Estimated by a model fitted to DFT

When Fe occupying one W site paired with a single Y atom replacing W at nearest-neighbour distance in bulk 2H-WS2 is calculated with ML-estimated HSE06, the fixed-charge binding energy (q = -1) is 0.21 eV.